Na2(H2PO3)2(C2O4) (space group C2/c) was studied in ML-r2SCAN and r2SCAN+rVV10, where its static ε_r equals 4.56.
The (110) surface plane of Mn2FeGe (space group Cmcm) was studied in ML-RPBE, where its E_ad of C using RPBE equals 1.88 eV.
GaBN2 (space group P21) was studied in ML-r²SCAN, where its ΔE_f equals -0.77 eV atom⁻¹.
amorphous Sn49In29Ga22 oxide was studied in ML-r2SCAN+rVV10 (remark: a learned potential made the glass), where its elastic modulus (E) equals 122 GPa.